Provenance: each value below was estimated by a machine-learned model emulating the named method, and none was calculated or measured. Some random noise has been added.

Note that the estimated r²SCAN+rVV10 relaxed separation work (lower of the values for leaving the impurity on the film or on the substrate) for a layer of La (111) on a substrate of rock salt-type TiN (001) with Cl at a coverage of 0.62 ML sandwiched between them (remark: this method has passed no lab check, and failed one on pairs that react) is about 0.9 J m-2.
[estimated HSE] The association energy (neutral defects, positive = bound) for a Li atom occupying a Ti lattice site complexed with a Te atom occupying an O lattice site in rutile (TiO₂) is 5.1 eV.
For the Nb (110)/Ti-terminated Mn5Si3-type Ti5Si3 (0001) interface with an amount of H equivalent to 0.44 ML (remark: not checked against measurements), estimated r²SCAN gives the interfacial work of separation as about 2.49 J m-2.
The estimated HSE number for the Eb (neutral defects, energy cost of separating the pair) of Cu on Si's site next to interstitial Nb in zinc-blende SiGe (F-43m, an ordered alloy) is 1.93 eV.
What does estimated HSE give for the binding energy (positive if they attract) (between neutral defects) of the selenium-manganese pair (Se(Si)–Mnᵢ) in zinc-blende SiGe (ordered alloy phase)? about 0.9 eV.
The estimated r²SCAN+rVV10 prediction for the work of separation of an interface holding a sheet density of 6.5e14 F atoms per cm² between CuAu (101) and α-MoB-type MoB (112) (remark: this method has passed no lab check, and failed one on pairs that react) is 0.81 J m-2.
For the Hf_i defect at the interface of YPb2 (relaxed from COD 1523371) on Si (111) (remark: an idealized interface), we find the estimated r²SCAN segregation energy (negative when the best interface site is more stable than a site inside the semiconductor) to be -2.6 eV.
Applied to interstitial Cl next to interstitial Zn in Cu2O (Pn-3m), estimated HSE gives the Eb (neutral pair from neutral constituents, > 0 is attractive) as 2.4 eV.
The table lists the estimated r²SCAN relaxed separation energy per unit area for the CuAu (101)/rutile-type SnO2 (101) interface after the addition of 8.8e14 O atoms per square centimetre (remark: not checked against measurements) as 0.9 J m-2.
Evaluating the work of separation (relaxed separated slabs minus the joined interface, per unit area, with the impurity on its preferred side) for Fe (110) on β-NaFeO2-type MgSiN2 (100) with N at a dose of 3.1e14 cm^-2 trapped beneath the film (remark: this method failed its lab check) with estimated r²SCAN+rVV10 gives about 2.5 J m-2.
Checked the estimated r²SCAN+rVV10 impurity-modified work of separation for a film of RuAl (110) on aluminium diboride-type ScB2 (10-11) with O at 0.43 monolayer coverage at the interface (remark: this method has passed no lab check, and failed one on pairs that react) and got 1.2 J m-2.
Estimated HSE puts the binding energy (positive if they attract) (between neutral defects) for a complex of interstitial Cu and a Mo-on-Al substitution in zinc-blende aluminium arsenide (No. 216) at about 0.48 eV.
Our estimated r²SCAN estimate of the minimum segregation energy (interface minus semiconductor interior, at the most favourable site) for an extra Ta atom between lattice sites at the junction of ScGe and Si (001) (remark: an idealized interface) is -3.0 eV.
System: the W (110)/Ta-terminated TaN (10-12) (tungsten carbide type) interface with S at 5.8 atoms per nm² (remark: not checked against measurements); functional: estimated r²SCAN; work of separation: 2.9 J m-2.
For Ni (111) on zircon-type ZrSiO4 (101) with a sheet density of 3.4e14 F atoms per cm² trapped beneath the film (remark: not checked against measurements), the work of separation (relaxed, with the impurity staying on whichever surface gives the lower energy) expected from estimated r²SCAN is 0.8 J m-2.
The short answer is that the estimated HSE association energy for neutral defects (positive = bound) for Cd on Si's site next to O on Si's site in diamond cubic Si (Fd-3m) is about 2.3 eV.
The estimated r²SCAN+rVV10 prediction for the work of separation (relaxed separated slabs minus the joined interface, per unit area, with the impurity on its preferred side) of Ir (111) on ilmenite-type ZnTiO3 (0001) with 9.0 atoms/nm² of O trapped beneath the film (remark: this method failed a lab check: a work of adhesion's change between two substrates) is 0.9 J m-2.
